According to ML-r²SCAN, Y$_5$SiS$_4$ (I4/m) has a specific heat at constant volume at 298 K of 0.384 J/g·K.
According to ML-r2SCAN+rVV10, Rb$_2$TaGeBiS$_9$ (Cm) has a specific heat at constant volume at 298 K of 0.345 J/g·K.
According to ML-r²SCAN, CaNa$_2$P$_4$O$_{12}$ (P1) has a specific heat at constant volume at 298 K of 0.769 J/g·K.
According to ML-r2SCAN+U, CaMgP$_4$O$_{12}$ (C2/c) has a specific heat at constant volume at 298 K of 0.738 J/g·K.